Q: What does ML-r2SCAN give for a-ZrO2 with a crystalline Tc overlayer, with 4.5 O/nm² at the interface (remark: a learned potential made the glass; this method failed a lab check)?
A: The EWF is 4.55 eV.

Q: What does ML-r2SCAN give for a-Al2O3 with a crystalline Ti3Zr overlayer (remark: a learned potential made the glass; this method failed a lab check)?
A: The EWF is 3.59 eV.

Q: What does ML-r2SCAN give for a-Al2O3 with a crystalline PdN overlayer (remark: a learned potential made the glass; this method failed a lab check)?
A: The EWF is 4.61 eV.

Task: estimate the ML-r2SCAN result for a-ZrO2 with a Tl3Ir overlayer (remark: a learned potential made the glass; this method failed a lab check).
Answer: EWF 3.92 eV

Task: estimate the ML-r2SCAN result for a-ZrO2 with a crystalline Mo3AlC4 overlayer (remark: a learned potential made the glass; this method failed a lab check).
Answer: EWF 3.92 eV

Task: estimate the ML-r2SCAN result for a-Al2O3 with a Sb3Al overlayer, with 7 O/nm² at the interface (remark: a learned potential made the glass; this method failed a lab check).
Answer: EWF 4.72 eV

Q: What does ML-r2SCAN give for crystalline Nb3MoC4 on amorphous Al2O3 with 4.5 O/nm² between them (remark: a learned potential made the glass; this method failed a lab check)?
A: The EWF is 4.31 eV.

Q: What does ML-r2SCAN give for a-SiO2 with a Tl3Pd overlayer (remark: a learned potential made the glass; this method failed a lab check)?
A: The EWF is 3.72 eV.

Q: What does ML-r2SCAN give for a-Al2O3 with a largely disordered W3Ba overlayer (remark: a learned potential made the glass; this method failed a lab check)?
A: The EWF is 3.18 eV.

Q: What does ML-r2SCAN give for a-HfO2 with a Ta3Zn overlayer (remark: a learned potential made the glass; this method failed a lab check)?
A: The EWF is 3.77 eV.

Q: What does ML-r2SCAN give for a-HfO2 with a NbTa overlayer (remark: a learned potential made the glass; this method failed a lab check)?
A: The EWF is 3.74 eV.

Q: What does ML-r2SCAN give for a-Al2O3 with a TiV overlayer, with 7 O/nm² at the interface (remark: a learned potential made the glass; this method failed a lab check)?
A: The EWF is 3.68 eV.

Task: estimate the ML-r2SCAN result for a-ZrO2 with a crystalline Au3V overlayer, with 7 O/nm² at the interface (remark: a learned potential made the glass; this method failed a lab check).
Answer: EWF 5.37 eV

Q: What does ML-r2SCAN give for a-ZrO2 with a crystalline Hf3RuAu4 overlayer (remark: a learned potential made the glass; this method failed a lab check)?
A: The EWF is 3.83 eV.

Task: estimate the ML-r2SCAN result for a-HfO2 with a Mo3Ni overlayer (remark: a learned potential made the glass; this method failed a lab check).
Answer: EWF 3.95 eV

Q: What does ML-r2SCAN give for a-ZrO2 with a crystalline Y overlayer (remark: a learned potential made the glass; this method failed a lab check)?
A: The EWF is 3.51 eV.